Estimates for ideal, clean interfaces

Formula  Theory  W_sep [J m-2]
film of Zr3O(11-23) [R-3c] on RuB2(100) [Pmmn]  ML-r2SCAN+rVV10  4.3